ML-r2SCAN gives the SrVO3–Ge(111) interface an interface energy per unit area of -0.10 J m⁻². ML-r2SCAN gives Bi4Cs8GeMg3P2 in P63mc, #186 a low-frequency dielectric constant of 12.6. an ML model of a dielectric-dependent hybrid + spin-orbit coupling gives the LaGa0.25Sc0.75O3/LaScO3 heterojunction, (001) orientation, at the in-plane lattice constant of LaYO3 (remark: this method failed a lab check) a conduction band offset Ec(second layer) − Ec(first layer) of -0.09 eV. an ML model of a dielectric-dependent hybrid + spin-orbit coupling gives the β-Al0.75In0.25GaO3/β-Al1.25In0.25Ga0.5O3 heterojunction, (010) orientation, at the in-plane lattice constant of β-Al0.5In0.5GaO3 (remark: this method failed a lab check) a conduction band offset Ec(second layer) − Ec(first layer) of 0.21 eV. ML-r2SCAN gives C15 CePt2 a plasma frequency of 2.80 eV. ML-r2SCAN predicts that intermetallic Ti5AlBi2 in R-3m, #166 has a shear modulus μ of 55 GPa. ML-r2SCAN predicts that intermetallic LiLaSn in F-43m, #216 has a formation energy per atom of -0.66 eV atom⁻¹. ML-r2SCAN gives Sc2AuB6 in Pbam an estimated band gap Eg of 0.00 eV. ML-r²SCAN+rVV10 predicts that RbBr2 in P-1 has a conduction-band effective mass of 2.59 m_0. ML-r2SCAN gives B2LiMgN4Y(001) in P2/m, #10 an E_ads of NH3 (r2SCAN) of -0.88 eV. ML-r²SCAN+rVV10 predicts that 1L-MoS2 supported on NiAl(110) has an unrelaxed work of separation W_sep of 0.82 J m⁻². ML-r²SCAN with HSE06 band edges predicts that the MgEr–AlGaN2(000-1) interface (remark: this method failed a lab check; 4f levels left out) has an n-SBH of 1.41 eV. ML-r2SCAN predicts that intermetallic VPt9In2 in P4/mmm, #123 has a plasma frequency of 3.28 eV. ML-r2SCAN predicts that intermetallic YOs2 in P63/mmc, #194 has a shear modulus μ of 51 GPa. ML-r2SCAN predicts that a neutral Ru vacancy (VRu) in LaRu3B2 (lanthanum ruthenium boride) in P6/mmm, #191 (Ru-rich) has a formation energy E_f of 1.75 eV. ML-r²SCAN+rVV10 gives Sr(001) on Sn-ended 211 MAX-structured Zr2SnC(0001) (remark: this method failed a lab check) an interface separation energy of 1.74 J m⁻². ML-r2SCAN gives the Cu_W + W_Cu antisite pair in intermetallic WPt6Cu5 in Cmmm, #65 (charge: 0) a ΔE for site exchange of a nearby atom pair of -0.17 eV. ML-r²SCAN+rVV10 predicts that amorphous As57Sb9Sn6Te28 (remark: a learned potential made the glass) has a formation energy per atom of 0.09 eV atom⁻¹. ML-r²SCAN+rVV10 gives HoPS4 in P-1 a formation energy per atom of -1.19 eV atom⁻¹. an ML model of a dielectric-dependent hybrid + spin-orbit coupling gives β-AlGaO3/β-Al0.75In0.5Ga0.75O3 on β-Ga2O3(010) (remark: this method failed a lab check) a valence band offset Ev(first layer) − Ev(second layer) of -0.05 eV. ML-r2SCAN gives Rb4S3Se3Ti2 in Aea2, #41 a conduction-band effective mass of 2.39 m_0. ML-r2SCAN predicts that intermetallic Sm2CuIr3(10-11) in R-3m, #166 has an E_vac − EF of 2.96 eV. ML-r²SCAN+rVV10 gives Ag(111) on K2NiF4-structured Sr2TiO4(001) (remark: this method failed a lab check) an interface separation energy of 0.72 J m⁻². ML-r²SCAN with hybrid band edges gives amorphous La1S1.09N0.27 on 4H-SiC (remark: a learned potential made the glass; this method failed a lab check) a conduction band discontinuity (barrier for electrons) of -0.17 eV.